1. solid solution of indium in copper at a temperature of 850 K: ML-DFT (r2SCAN) grain boundary segregation free energy -0.54 eV
2. solid solution of vanadium in nickel at a temperature of 800 K: ML-DFT (r2SCAN) grain boundary segregation free energy -0.18 eV
3. solid solution of fluorine in molybdenum at a temperature of 800 K: ML-DFT (r2SCAN) grain boundary segregation free energy -2.64 eV
4. solid solution of hydrogen in aluminum at a temperature of 750 K: ML-DFT (r2SCAN) grain boundary segregation free energy -0.18 eV
5. solid solution of titanium in molybdenum at a temperature of 450 K: ML-DFT (r2SCAN) grain boundary segregation free energy -0.13 eV
6. solid solution of gallium in titanium at a temperature of 450 K: ML-DFT (r2SCAN) grain boundary segregation free energy -0.24 eV
7. solid solution of indium in iridium at a temperature of 450 K: ML-DFT (r2SCAN) grain boundary segregation free energy -0.82 eV
8. solid solution of gallium in copper at a temperature of 650 K: ML-DFT (r2SCAN) grain boundary segregation free energy -0.23 eV
9. solid solution of ruthenium in aluminum at a temperature of 650 K: ML-DFT (r2SCAN) grain boundary segregation free energy -0.48 eV
10. Se in Cu at 850 K: ML-DFT (r2SCAN) grain boundary segregation free energy -0.78 eV
11. solid solution of molybdenum in aluminum at a temperature of 800 K: ML-DFT (r2SCAN) grain boundary segregation free energy -0.33 eV
12. solid solution of barium in molybdenum at a temperature of 900 K: ML-DFT (r2SCAN) grain boundary segregation free energy -2.49 eV
13. Ge impurity in HCP Co at T = 850 K: ML-DFT (r2SCAN) grain boundary segregation free energy -0.28 eV
14. solid solution of niobium in gold at a temperature of 450 K: ML-DFT (r2SCAN) grain boundary segregation free energy -0.21 eV
15. solid solution of strontium in nickel at a temperature of 750 K: ML-DFT (r2SCAN) grain boundary segregation free energy -2.17 eV
16. solid solution of bismuth in ruthenium at a temperature of 650 K: ML-DFT (r2SCAN) grain boundary segregation free energy -1.04 eV